Read every value below as a machine-learned estimate of what the stated method would give, not as a calculation or measurement. Some random noise has been added.

Using ML-estimated DFT-HSE06, we find that the association energy (isolated defects minus complex) for neutral defects for a sodium interstitial adjacent to a manganese interstitial in α-germanium is 1.2 eV.
For the H–N complex (H_i–N_i) in cubic BAs (F-43m), the ML-estimated DFT-HSE06 pair binding energy (neutral pair from neutral constituents, energy released on pairing) is 2.8 eV.
For an overlayer of Co(0001) on ZrSiO4(100) with a sheet density of 6.3e14 B atoms per cm² at the buried interface (remark: this method failed a lab check: a work of adhesion's change between two substrates), ML-estimated r2SCAN+rVV10 gives the work of separation as about 0.8 J/m2.
Applied to Cu(001) bonded to W5Si3(101) with Mn at an areal density of 3.9 nm^-2 in between (remark: this method has passed no lab check, and failed one on pairs that react), ML-estimated r2SCAN+rVV10 gives the relaxed film-substrate work of separation as 3.8 J/m2.
When a S–W defect pair (S_Ge–W_i) in Ge is treated with ML-estimated DFT-HSE06, the binding energy (positive if they attract) (between neutral defects) is 1.7 eV.
The ML-estimated DFT-HSE06 prediction for the E_bind (positive if bound) for neutral defects of the C-Si pair (C_O–Si_O) in rhombohedral lanthanum aluminium oxide is about 2.83 eV.
The association energy (isolated defects minus complex) for neutral pair from neutral constituents obtained with ML-estimated DFT-HSE06 for the (Ga_Ge + Cl_Ge) complex in diamond-cubic germanium (Fd-3m, No. 227) is 1.20 eV.
For an extra vanadium atom between lattice sites placed at the NiGe (MnP type)-on-Si(110) interface (remark: an idealized interface), the ML-estimated DFT-r2SCAN segregation energy (dopant energy at the best interface site minus that inside the semiconductor) is -2.5 eV.
The ML-estimated DFT-HSE06 prediction for the E$_{bind}$ for neutral pair from neutral constituents (energy cost of separating the pair) of iron substituting for tungsten adjacent to manganese at an interstitial site in 2H-WSe$_2$ is about 2.2 eV.
